ML-r2SCAN gives cubic V₆BPd in No. 200 a plasma frequency of 2.5 eV.
ML-r2SCAN predicts that monoclinic La₂Mg₉Al₃ in No. 15 has a plasma frequency of 2.7 eV.
ML-r2SCAN predicts that tetragonal Ni₃Ag₅Sn₂Pd₃Au₂ in No. 139 has a plasma frequency of 5.1 eV.
ML-r2SCAN predicts that trigonal TiVS₂ in No. 164 has a plasma frequency of 2.5 eV.
ML-r2SCAN gives orthorhombic TmIrGe₂ in No. 20 a plasma frequency of 3.1 eV.
ML-r2SCAN gives monoclinic Ba₂Ga₂P₄Pd₃Au in No. 12 a plasma frequency of 3.3 eV.
ML-r2SCAN gives trigonal HfNb₃Mn₈ in No. 156 a plasma frequency of 1.4 eV.
ML-r2SCAN predicts that TeAu2Bi4 in C2/m has a plasma frequency of 5.4 eV.
ML-r2SCAN+U+rVV10 gives monoclinic RbCe₂Br₈ in No. 12 a plasma frequency of 0.4 eV.
ML-r2SCAN predicts that hexagonal ThIrGa in No. 189 has a plasma frequency of 3.3 eV.
ML-r2SCAN predicts that hexagonal Si₂Ge₄Te₁₆Pt₈S₃ in No. 187 has a plasma frequency of 1.7 eV.
ML-r2SCAN predicts that monoclinic Ta₂W₄Al₃C₃ in No. 15 has a plasma frequency of 4.0 eV.
ML-r2SCAN gives hexagonal Zr₂MoB₆ in No. 191 a plasma frequency of 5.8 eV.
ML-r2SCAN predicts that rhombohedral Pd₂CuGe₄ in No. 166 has a plasma frequency of 6.5 eV.
ML-r2SCAN gives SrAu5Al in I-4m2 a plasma frequency of 4.6 eV.
ML-r2SCAN gives MoPdAg2 in P-31m a plasma frequency of 6.0 eV.
ML-r2SCAN gives hexagonal PdTa₄O₈ in No. 194 a plasma frequency of 1.7 eV.
ML-r2SCAN gives orthorhombic Sc₂Pd₇Ni₃ in No. 69 a plasma frequency of 3.5 eV.
ML-r2SCAN predicts that LaLu4Sc3As8 in Cmmm has a plasma frequency of 1.9 eV.
ML-r2SCAN predicts that tetragonal GdCr₄Al₈ in No. 139 has a plasma frequency of 2.2 eV.
ML-r2SCAN+rVV10 gives tetragonal Y₈SiGe₂Bi₅Te₂₄ in No. 123 a plasma frequency of 2.2 eV.
ML-r2SCAN predicts that monoclinic Ca₈RhPt₂Ag in No. 10 has a plasma frequency of 2.6 eV.
ML-r2SCAN gives hexagonal Au₂Rh₁₂In₇ in No. 174 a plasma frequency of 2.7 eV.
ML-r2SCAN+rVV10 gives hexagonal Ta₂AsTe in No. 187 a plasma frequency of 4.0 eV.
ML-r2SCAN gives tetragonal Ti₃GaNi₈Pd₄ in No. 123 a plasma frequency of 2.4 eV.
ML-r2SCAN predicts that tetragonal BaAg₂Ga₂ in No. 139 has a plasma frequency of 4.9 eV.
ML-r2SCAN predicts that monoclinic Nb₂GeNi₄As₄ in No. 6 has a plasma frequency of 2.2 eV.
ML-r2SCAN gives ScCa2Au in Cmcm a plasma frequency of 2.4 eV.
ML-r2SCAN predicts that orthorhombic RhMgZn₂ in No. 62 has a plasma frequency of 4.6 eV.
ML-r2SCAN gives orthorhombic Ca₃Be₂Cd₅Si₁₀ in No. 20 a plasma frequency of 2.3 eV.
ML-r2SCAN predicts that trigonal V₄Cr₃Ru₂ in No. 164 has a plasma frequency of 3.2 eV.
ML-r2SCAN gives hexagonal Ti₅Al₃P in No. 193 a plasma frequency of 2.5 eV.